Neural-network predictions:

ML-LDA run on Cr3Sr2 (space group C2/m) finished: formation energy from the elements = 0.26 eV atom⁻¹
ML-r2SCAN run on Mn7Ni17Sn8 (space group Fm-3m) finished: formation energy from the elements = -0.21 eV atom⁻¹